Estimates for ideal, clean interfaces

MnO₂(110) [P4₂/mnm]/Sr₂TiO₄(110) [I4/mmm] by ML-estimated r2SCAN+rVV10 -> work of separation 2.2 J/m²
HoMg(100) [Pm-3m]/Dy(0001) [P6₃/mmc] by ML-estimated r2SCAN+rVV10 -> work of separation 2.1 J/m²
C(0001) [P6₃/mmc]/Ti₅Si₃(0001) [P6₃/mcm] by ML-estimated r2SCAN+rVV10 -> work of separation 1.5 J/m²
Zr₂Si(001) [I4/mcm]/Al(111) [Fm-3m] by ML-estimated r2SCAN+rVV10 -> work of separation 3.5 J/m²